Rough figures, taken from calculations and perturbed at random

crystal  case  method  remark  binding energy (positive if they attract) (S_O(+6) + F_i(-1) → S_O–F_i(+5)) [eV]
monoclinic HfO2  S_O-F_i complex  approximate HSE06  S_O–F_i(+5) can rearrange into a lower defect; the host may rearrange around S_O–F_i(+5); S_O–F_i(+5) may not be converged; S_O–F_i can rearrange into a lower defect; the host may rearrange around S_O(+6); S_O(+6) may not be converged; F_i can rearrange into a lower defect  2.86